# Surrogate-model predictions for real and hypothetical materials (not calculations)

ML-r²SCAN shifted to the HSE06 gap run on K7SrY2B15O30 (space group P1) finished: Abbe number = 72
ML-r²SCAN+U shifted to the HSE06 gap run on LiAl6Co4F31 (space group Pmm2) finished: Abbe number = 30.8
ML-r²SCAN shifted to the HSE06 gap run on Sr2LaPaN4 (space group P2/m) finished: Abbe number = 10.7
ML-r²SCAN+rVV10 shifted to the HSE06 gap run on Ba6Ga2TeO12 (space group C2/m) finished: Abbe number = 36.9